4H SiC(10-10) on top of tetragonal InGaAs2(001) [zincblende (100)] was studied in ML-r2SCAN+rVV10 (remark: this method failed a lab check), where its work of separation equals 1.9 J/m².
Within ML-r2SCAN+rVV10, P63/mmc Mg(10-10) on P42/mnm SnO2(100) (remark: this method failed a lab check) is found to have a work of separation of 3.0 J/m².
tetragonal Cu2ZnGeSe4(101) on top of cubic TiN(100) was studied in ML-r2SCAN+rVV10 (remark: this method failed a lab check), where its work of separation equals 1.0 J/m².
Within ML-r2SCAN+rVV10, bcc Mo(110) on top of monoclinic SrSiO3(100) (remark: this method failed a lab check) is found to have a work of separation of 0.8 J/m².
fcc Cu(111) on top of zinc-blende AlSb(111)A, lattice match 3 was studied in ML-r2SCAN+rVV10 (remark: this method failed a lab check), where its work of separation equals 1.8 J/m².
cubic HfN(100) on top of cubic HfO2(111) was studied in ML-r2SCAN+rVV10 (remark: this method failed a lab check), where its work of separation equals 1.8 J/m².
rhombohedral RbNdS2(0001) on top of hexagonal CdS(0001)A, lattice match 2 was studied in ML-r2SCAN+rVV10 (remark: this method failed a lab check), where its work of separation equals 0.5 J/m².
tetragonal WB(001) on top of monoclinic Li3TaO4(001) was studied in ML-r2SCAN+rVV10 (remark: this method failed a lab check), where its work of separation equals 1.6 J/m².
Within ML-r2SCAN+rVV10, C49 ZrSi2(010) on top of monoclinic Sr2Ru3O10(10-1) (remark: this method failed a lab check) is found to have a work of separation of 5.1 J/m².
P63/mmc Co(0001) on I4/mmm SrO2(001) was studied in ML-r2SCAN+rVV10 (remark: this method failed a lab check), where its work of separation equals 3.0 J/m².
Within ML-r2SCAN+rVV10, bcc Na(100) on top of triclinic HfZrO4(001) [baddeleyite (001)] (remark: this method failed a lab check) is found to have a work of separation of 0.8 J/m².
2H-AgAlO2(10-10) on top of rhombohedral YOF(0001) was studied in ML-r2SCAN+rVV10 (remark: this method failed a lab check), where its work of separation equals 0.6 J/m².
Within ML-r2SCAN+rVV10, C49 ZrSi2(001) on top of monoclinic TiS3(001) (remark: this method failed a lab check) is found to have a work of separation of 0.9 J/m².
Within ML-r2SCAN+rVV10, hexagonal Ti2AlC(0001) on top of cubic Si(111) (remark: this method failed a lab check) is found to have a work of separation of 4.0 J/m².
C15 HfMo2(111) on top of hexagonal Mg(0001) was studied in ML-r2SCAN+rVV10 (remark: this method failed a lab check), where its work of separation equals 3.2 J/m².
Within ML-r2SCAN+rVV10, hexagonal WC(10-10) on top of cubic Co2MnGa(100) (remark: this method failed a lab check) is found to have a work of separation of 5.9 J/m².
monoclinic HfSe3(001) on top of tetragonal Cr5B3(001) was studied in ML-r2SCAN+rVV10 (remark: this method failed a lab check), where its work of separation equals 2.9 J/m².
Within ML-r2SCAN+rVV10, cubic SnTe(110) on top of cubic GaN(110) (remark: this method failed a lab check) is found to have a work of separation of 1.0 J/m².
orthorhombic AlGaN2(100) [wurtzite (11-20)] on top of fcc Ag(100) was studied in ML-r2SCAN+rVV10 (remark: this method failed a lab check), where its work of separation equals 1.4 J/m².
Within ML-r2SCAN+rVV10, orthorhombic LaYO3(110) on top of trigonal SnS2(0001) (remark: this method failed a lab check) is found to have a work of separation of 0.4 J/m².
Within ML-r2SCAN+rVV10, tetragonal Ta2Ni(101) on top of MnZrSe3(01-12) (R-3) (remark: this method failed a lab check) is found to have a work of separation of 2.5 J/m².
Within ML-r2SCAN+rVV10, tetragonal FePd(001) on top of X1-La2SiO5(10-1) (remark: this method failed a lab check) is found to have a work of separation of 1.3 J/m².
fluorite-type PtIn2(111) on top of hexagonal MoSe2(0001) was studied in ML-r2SCAN+rVV10 (remark: this method failed a lab check), where its work of separation equals 0.5 J/m².
fluorite ThO2(110) on top of tetragonal ThOS(001) was studied in ML-r2SCAN+rVV10 (remark: this method failed a lab check), where its work of separation equals 0.6 J/m².
cubic NaCl(110) on top of antiperovskite Sr3BiN(110) was studied in ML-r2SCAN+rVV10 (remark: this method failed a lab check), where its work of separation equals 0.6 J/m².
monoclinic MgWO4(010) on top of ThCo3(0001) (P63/mmc) was studied in ML-r2SCAN+rVV10 (remark: this method failed a lab check), where its work of separation equals 1.5 J/m².
Within ML-r2SCAN+rVV10, InSe(0001) (P-6m2) on top of trigonal BaSb2O6(10-11) (remark: this method failed a lab check) is found to have a work of separation of 0.3 J/m².
Within ML-r2SCAN+rVV10, I4/mcm Cr5B3(112) on Pca21 HfO2(110) (remark: this method failed a lab check) is found to have a work of separation of 2.7 J/m².
Within ML-r2SCAN+rVV10, cubic LaTe(100) on top of tetragonal Hf2Ge(101) (remark: this method failed a lab check) is found to have a work of separation of 1.6 J/m².
hexagonal Zr(0001) on top of cubic Sc4C3(110) was studied in ML-r2SCAN+rVV10 (remark: this method failed a lab check), where its work of separation equals 3.1 J/m².
Within ML-r2SCAN+rVV10, bcc Mo(111) on top of SnGa3(010) (Imma) (remark: this method failed a lab check) is found to have a work of separation of 3.5 J/m².
tetragonal BaTiO3(100) on top of cubic ZrO2(111) was studied in ML-r2SCAN+rVV10 (remark: this method failed a lab check), where its work of separation equals 1.4 J/m².